zirconium ditelluride–ML bismuth selenide interface; ML-r2SCAN+rVV10 with HSE06 band edges (remark: this method failed a lab check); electron barrier: -0.4 eV
Ca(PF6)F (space group P-1); ML-r²SCAN; mean electron mass: 0.7 electron masses
TaHf7Sn8Si8 (space group P3m1); ML-r²SCAN; shear modulus: 68 GPa
FeBeO2 (space group R-3m), temperature: 300; ML-r²SCAN; mean lattice thermal conductivity with one isotope of each element at 300 K by the Boltzmann equation in r2SCAN: 20 W/(m K)
interface of Ga0.625In0.375As with GaP0.375As0.625, coherently strained to (001)-oriented GaAs; ML-HSE06 with spin–orbit coupling (remark: this method failed a lab check); hole barrier from the first layer into the second: 0.3 eV
Ba5Nb2Re3ClO18 (space group P-3m1); ML-HSE06; estimated band gap: 0.1 eV
Tl2TcF6 (space group Fm-3m); ML-r2SCAN+rVV10; mean electron mass: 13 electron masses
MgVSe2 (space group R-3m), neutral Se monovacancy, Se-rich; ML-r²SCAN; defect formation energy: 4.3 eV